# Predictions of a model fitted to DFT for known or invented materials (not calculations)

Crystal	Space group	Theory	Incompressibility [GPa]
Ir₂Ti₃V(PO₄)₆	P1, triclinic	ML-r2SCAN+U	138